Machine-learning estimates, not calculations

crystal  case  method  energy released by the reaction I_O(+1) + v_O(+1) → I_O–v_O(+2) [eV]
polar orthorhombic HfO2  I_O-V_O pair  ML-estimated HSE06  0.86